ML estimates (not simulated directly):

crystal	symmetry	system	method	specific surface energy [J/m²]
Rb5PdS2W	I-43m	(100) surface	ML-r2SCAN+rVV10	0.22
intermetallic VCo$_2$Pt$_6$(13-1) surface	C2/m, no. 12	-	ML-r2SCAN	1.88
CuZn3O(PO4)2	C2/m	(110) surface	ML-r2SCAN	0.77
intermetallic NbMn(0001) surface	P6$_3$/mcm, no. 193	-	ML-r2SCAN	2.41
intermetallic LaNi$_2$Zn$_3$(11-20) surface	P6/mmm, no. 191	-	ML-r2SCAN	1.29
V$_2$Nb$_2$SrRaO$_{12}$(11-1) surface	P-1, no. 2	-	ML-r2SCAN	0.59
intermetallic Ca$_4$AuZn$_3$(20-1) surface	C2, no. 5	-	ML-r2SCAN	0.61
V2Pd2C	R-3m	(0001) surface	ML-r2SCAN	1.19